Machine-learning estimates, not calculations

film of fcc Cu(100) on PbFCl-type NdSF(001) by ML-estimated r2SCAN+rVV10 (remark: this method failed a lab check: work of separation) -> ideal work of separation 1.3 J/m2
baddeleyite-type ZrO2(−111)–Cd(0001) interface by ML-estimated r2SCAN+rVV10 (remark: this method failed a lab check: a work of adhesion's change between two substrates) -> ideal work of separation 0.5 J/m2
film of cubic Li2Se(110) on trirutile MgSb2O6(001) by ML-estimated r2SCAN+rVV10 -> ideal work of separation 1.5 J/m2
film of C49 ZrSi2(001) on cubic YZn(110) by ML-estimated r2SCAN+rVV10 -> ideal work of separation 2.8 J/m2
I4/mcm CuAl2(110) on Fm-3m LiCl(100) by ML-estimated r2SCAN+rVV10 (remark: this method failed a lab check: work of separation) -> ideal work of separation 0.3 J/m2
film of cubic Ir(110) on monoclinic Ni3Sn4(20-1) by ML-estimated r2SCAN+rVV10 -> ideal work of separation 4.1 J/m2
Pm-3m HoHg(110) on Pm-3m TiIr3(111) by ML-estimated r2SCAN+rVV10 -> ideal work of separation 3.4 J/m2
Pm-3m YbHg(110) on R-3m NaYS2(10-14) by ML-estimated r2SCAN+rVV10 (remark: this method failed a lab check: work of separation) -> ideal work of separation 0.9 J/m2
film of orthorhombic MoP2(010) on fcc Ac(111) by ML-estimated r2SCAN+rVV10 -> ideal work of separation 2.5 J/m2
Ibam V6Si5(110) on Pm-3m TiRu(100) by ML-estimated r2SCAN+rVV10 -> ideal work of separation 4.8 J/m2
film of cubic ThN(100) on cubic LaTe(100) by ML-estimated r2SCAN+rVV10 -> ideal work of separation 1 J/m2
film of cubic Rb2Se(111) on α-B6O(01-12) by ML-estimated r2SCAN+rVV10 -> ideal work of separation 0.8 J/m2
film of face-centered cubic Ag(110) on tetragonal Ta3B2(110) by ML-estimated r2SCAN+rVV10 -> ideal work of separation 2.9 J/m2
film of hexagonal SrAg5(0001) on CsCl-type SmRh(110) by ML-estimated r2SCAN+rVV10 -> ideal work of separation 2.1 J/m2
film of hexagonal MoC(10-10) on cubic PbS(100) by ML-estimated r2SCAN+rVV10 (remark: this method failed a lab check: work of separation) -> ideal work of separation 1.2 J/m2
film of cubic LaRu2(110) on rock-salt InTe(110) by ML-estimated r2SCAN+rVV10 -> ideal work of separation 2.2 J/m2
film of rhombohedral MoS2(0001) on cubic SrTiO3(100) by ML-estimated r2SCAN+rVV10 -> ideal work of separation 0.5 J/m2
Pnma Co2Si(100) on Fm-3m SrO(100) by ML-estimated r2SCAN+rVV10 (remark: this method failed a lab check: work of separation) -> ideal work of separation 1.9 J/m2
quartz-type SiO2(0001)–Sc(0001) interface by ML-estimated r2SCAN+rVV10 (remark: this method failed a lab check: a work of adhesion's change between two substrates) -> ideal work of separation 0.4 J/m2
Fm-3m Pt(111) on Pm-3m HoTl(100) by ML-estimated r2SCAN+rVV10 -> ideal work of separation 4.9 J/m2
R-3m CuGaO2(11-20) on P63/m Ba4Ta2O9(10-12) by ML-estimated r2SCAN+rVV10 -> ideal work of separation 1.1 J/m2
film of antiperovskite Ti3InN(100) on rhombohedral InSe(0001) by ML-estimated r2SCAN+rVV10 (remark: this method failed a lab check: work of separation) -> ideal work of separation 1.8 J/m2
Fm-3m Pt(110) on P63/mmc Ho(0001) by ML-estimated r2SCAN+rVV10 -> ideal work of separation 5.7 J/m2
film of α-Th(100) on monoclinic ScTaO4(110) by ML-estimated r2SCAN+rVV10 (remark: this method failed a lab check: work of separation) -> ideal work of separation 1.4 J/m2